Estimates, from a fitted model

For each compound: ML-estimated lattice parameter a [ångströms]; ML-estimated mean atomic volume [Å³]; ML-estimated polycrystalline bulk modulus [GPa]; ML-estimated modulus of rigidity [GPa]; ML-estimated elastic modulus [GPa]
NdYbP2O8 (space group I41/amd, no. 141): 7.38 12.19 133 63 170
Pd0.9Sn0.1 (space group Fm-3m, no. 225): 7.78 15.17 178 46.3 130
CuNbSe2 (space group P63/mmc, no. 194): 3.787 18.75 81 38.5 100
CuAlCr4Se8 (space group F-43m, no. 216): 10.35 20.4 79 33.3 80
TbGd0.25Sm0.75P2O8 (space group I41/amd, no. 141): 7.56 12.44 137 58 150
MoSe1.97Te0.03 (space group P63/mmc, no. 194): 3.269 20.2 45.9 33.4 80
Cs0.62Zn0.9V1.38F6 (space group Fd-3m, no. 227): 9.53 13.89 67 30.4 79
CeSi10Mn2 (space group P4/nmm): 7.09 14.98 124 94 230
Mg0.2Sc0.8 (space group P63/mmc, no. 194): 4.323 24.4 52 30.0 76
GdMg4In2Ir4 (space group I-42m): 8.12 18.89 109 43.4 120
CdFPbBiS3 (space group P4/nmm, no. 129): 4.350 22.4 47.9 23.6 60
AlMgAg (space group P-62m): 7.14 18.02 75 32.4 90
TiPb2C2O6F2 (space group R-3m): 6.71 13.13 65 28.7 73
Tl(PtSe)2 (space group I4/mmm, no. 139): 4.298 22.1 49.9 18.6 49
Pb5Au3 (space group I4/mcm, no. 140): 6.76 24.8 63 15.4 46
CaN (space group Fm-3m): 5.193 17.09 67 41.3 100